All results below come from a machine-learned surrogate that estimates what the named method would give; none is a calculation or measurement. Some random noise has been added.

The segregation energy per atom (most stable interface position minus a position inside the semiconductor) for tantalum at an interstitial site sitting between the Ga2O3 film and the Si(001) surface (remark: an idealized interface; a learned potential made the glass), according to estimated r²SCAN, is -0.4 eV.
The estimated r²SCAN data give the best-site segregation energy for the hydrogen interstitial sitting between the Cu (fcc) film and the Si(110) surface (remark: an idealized interface) as -1.06 eV.
According to estimated HSE, the association energy (positive = bound) for neutral defects for the Ag–Mo complex (Ag(i)–Mo(i)) in hexagonal boron nitride equals 1.6 eV.
In the case of an overlayer of V(110) on PbF2(111) (fluorite structure) with fluorine at 0.47 monolayer coverage at the buried interface (remark: this method failed a lab check: a work of adhesion's change between two substrates), the relaxed film-substrate work of separation from estimated r²SCAN+rVV10 is about 1.53 J/m2.
The best-site segregation energy (interface minus semiconductor interior) for one ruthenium atom in an interstitial position located at the Si(001)/Pt3Sn (relaxed from COD 1523555) boundary (remark: an idealized interface), according to estimated r²SCAN, is -1.90 eV.
In this work, the relaxed work of adhesion for Re-terminated ReB2(0001) (rhenium diboride structure) coated with Au(111), with 2.0e14 atoms/cm² of boron at the boundary (remark: not checked against measurements) at the estimated r²SCAN level is 2.80 J/m2.
What does estimated r²SCAN give for the segregation energy (best interface site versus semiconductor bulk, negative values favour pile-up) of the nickel interstitial in the interfacial region of Ni4B3/Si(001) (remark: an idealized interface)? -1.2 eV.
The entry for the AsGa3V cluster in Ge records the estimated HSE cluster binding energy (isolated neutral vacancy and dopants minus the neutral cluster) as about 3.1 eV.
At the estimated r²SCAN+rVV10 level, the work of separation after relaxation for an interface holding 0.21 ML of carbon between TiN(001) and VB(111) (CrB structure) (remark: this method has passed no lab check, and failed one on pairs that react) is about 1.4 J/m2.
Note on a film of Ta(110) on HfO2(101) (tetragonal zirconia structure) with titanium at 0.33 monolayer coverage at the interface (remark: not checked against measurements): work of separation (relaxed separated slabs minus the joined interface, per unit area, with the impurity on its preferred side) with estimated r²SCAN is about 1.3 J/m2.
If you need the bulk-to-interface segregation energy for an interstitial ruthenium atom at the interface of Si(111) with an overlayer of CuZn (remark: an idealized interface), estimated r²SCAN gives about -1.4 eV.
When the Ni(111)/Hf-terminated SrHfO3(010) (orthorhombic perovskite structure) stack with chlorine at 13.0 atoms per nm² between the layers (remark: not checked against measurements) is treated with estimated r²SCAN, the relaxed work of separation (cost per unit area of detaching the film, with the impurity on the more favourable face) is about 0.4 J/m2.
Evaluating the work of separation for Sc(0001) on In2O3(110) (bixbyite structure) with carbon at 5.5 atoms per nm² between them (remark: not checked against measurements) with estimated r²SCAN gives 5.4 J/m2.
In this work, the E_bind (neutral pair from neutral constituents, positive if bound) for In on Al's site next to interstitial N in α-Al2O3 (R-3c) at the estimated HSE level is 0.88 eV.
The E_b (> 0 is attractive) for neutral pair from neutral constituents for the sodium–selenium complex (Na_Si–Se_C) in 4H-carborundum, according to estimated HSE, is 4.15 eV.
Turning to a Ta–Cu defect pair (Ta_Si–Cu_i) in zinc-blende SiC, the estimated HSE association energy for neutral defects (isolated defects minus complex) amounts to 1.0 eV.
Estimated HSE puts the binding energy (positive if they attract) (between neutral defects) for the Mn–Pd complex (Mn_i–Pd_Si) in zircon (ZrSiO4) at about 6.5 eV.
